Approximate values: calculated results with some random noise added.

Approximate r2SCAN puts the partition energy (inside AlN less inside GaN) for Bi in place of N at the interface of AlN on GaN(0001) (2.85×10¹⁴ per cm²) at about 2.1 eV.
Here the energy relative to the main interface site (in place of Si, in the interior of Si) for Te in place of Si at the interface of GaP on Si(001) (1.69×10¹⁴ per cm²) is given by approximate HSE06 as 0.26 eV.
Our approximate r²SCAN (VASP, relaxed) estimate of the segregation energy from the bulk for Ga for Si in plane 1 (site 3, with 2 Ti and 4 Si as neighbours) at a contact of amorphous Ti0.33Si0.67 on Si, sample 2 is about -0.83 eV.
At the approximate r²SCAN+rVV10 level, the work of separation for MnSb(10-10) [P63/mmc]/Gd2BiO2(001) [I4/mmm] is about 1.71 J/m².
For the binding energy (positive if they attract) (N_O(-1) + v_O(+2) → N_O–v_O(+1)) of N_O-v_O in rutile GeO2 (P42/mnm), approximate PBE0 yields about 1.44 eV.
Q: What is the approximate HSE06 transition level below conduction band (+1/0) for Be_B-v_B in cubic BAs (remark: at or just beyond a band edge in HSE06)? A: 1.9 eV.
Using approximate r2SCAN, we find that the vacancy formation energy for diffusion of Au-site Pd via Au vacancies in fcc Au is 0.48 eV.
With the approximate r2SCAN functional, the binding energy (positive if they attract) (Cl_O(+1) + v_Zr(-4) → Cl_O–v_Zr(-3)) for Cl_O-v_Zr in monoclinic ZrO2 (remark: Cl_O–v_Zr can rearrange into a lower defect; v_Zr can rearrange into a lower defect) works out to 3.1 eV.
Next is an InP/In0.625Al0.375As0.6875P0.3125 heterostructure (substrate: InP(001)), where approximate HSE06 + spin-orbit coupling puts the electron barrier from the first layer into the second at about 0.3 eV.
Going by approximate r2SCAN, the segregation energy (from the interior of Ge) for N in place of Ge or Si at the interface of Ge on Si0.25Ge0.75(001) (1.59×10¹⁴ per cm²) (remark: another sort of site lies lower; the alloy is an ordered stand-in) should be about -0.19 eV.
Approximate r2SCAN unrelaxed work of separation for crystalline W3ZrN4 on amorphous Al2O3 with 4.5 O/nm² between them (remark: a learned potential made the glass): 4.06 J/m².
Turning to ZnIn2Te4(100) [I-4]/SiSe2(010) [Ibam], the approximate r²SCAN+rVV10 work of separation amounts to about 0.26 J/m².
With the approximate HSE06 functional, the metastable transition level below conduction band (0/-1) for v_O-H_i in θ-Al2O3 (C2/m) works out to 1.20 eV.
Approximate HSE06 metastable transition level below conduction band (-1/-2) for H_i-H_i in monoclinic Hf1 O4 Zr1 (Pc, an ordered alloy): about 2.39 eV.
